Machine-learning estimates, not calculations

[ML-predicted HSE06] β-Ga2O3, first-neighbour pair formed by a single Y atom replacing Ga and the Cu_i defect (remark: shallow levels aren't counted): position of the +2/+1 level above the VBM = 1.84 eV
[ML-HSE06] hafnon (HfSiO4), F atom occupying an O site next to Mo in place of one Hf atom (remark: shallow levels aren't counted): ε(+1/0) referenced to the valence band edge = 4.45 eV
[ML-predicted HSE06] zinc-blende SiGe (space group F-43m), Ga_Si-N_Si complex, an ordered alloy (remark: shallow levels aren't counted): E(0/-1) − E_VBM = 0.71 eV
[ML-HSE06] hexagonal La2O3, Nb at a site normally held by La and one C atom in place of a host La atom on neighbouring sites (remark: shallow levels aren't counted): +6/+5 level, VBM-referenced = 0.02 eV
[surrogate HSE06] monoclinic ZrO2, Cr at an interstitial site and the Lu_Zr substitutional defect on neighbouring sites (remark: shallow levels aren't counted): location of ε(+2/+1) above the valence band edge = 2.14 eV
[surrogate HSE06] monoclinic HfO2, P on O's site next to Si on Hf's site (remark: shallow levels aren't counted): transition level for +7/+5 relative to the VBM = 1.07 eV
[ML-estimated HSE06] anatase TiO2, Ga_Ti-Zr_Ti pair (remark: shallow levels aren't counted): E(0/-1) − E_VBM = 0.75 eV
[estimated HSE06] zinc-blende GaAs (space group F-43m), first-neighbour pair formed by Zr substituting for Ga and the C-on-Ga substitution (remark: shallow levels aren't counted): E(+2/0) − E_VBM = 0.88 eV
[surrogate HSE06] c-BN, nearest-neighbor pair of a Ni_i interstitial and a Cu interstitial (remark: shallow levels aren't counted): thermodynamic charge transition level (+2/+1) from the valence band = 2.02 eV
[estimated HSE06] HfZrO4 (space group Pc), complex of Ag at a Hf site and Zn in place of one Zr atom, an ordered alloy (remark: shallow levels aren't counted): ε(+1/0) referenced to the valence band edge = 0.53 eV
[ML-HSE06] wurtzite GaN (space group P63mc), complex of Mo occupying one Ga site and the H_i defect at nearest-neighbour separation (remark: shallow levels aren't counted): position of the 0/-1 level above the VBM = 3.1 eV
[surrogate HSE06] InGaZnO4 (space group P2/m), single As atom replacing O immediately neighbouring the Mg_Zn substitutional defect, an ordered alloy (remark: shallow levels aren't counted): transition level above valence band (0/-1) = 2.21 eV
[surrogate HSE06] rutile GeO2, Al on Ge's site next to La on Ge's site (remark: shallow levels aren't counted): ε(-1/-2) above the valence band maximum = 1.53 eV
[ML-predicted HSE06] β-Si3N4, nearest-neighbor pair of Zn replacing a Si atom and P at a N site (remark: shallow levels aren't counted): -1/-2 thermodynamic level (from VBM) = 2.88 eV
[estimated HSE06] diamond cubic Si (space group Fd-3m), Al on Si's site next to Sc on Si's site (remark: shallow levels aren't counted): position of the 0/-1 level above the VBM = 0.77 eV
[ML-estimated HSE06] diamond, Cl interstitial immediately neighbouring Sc substituting for C (remark: shallow levels aren't counted): location of ε(+1/0) above the valence band edge = 1.27 eV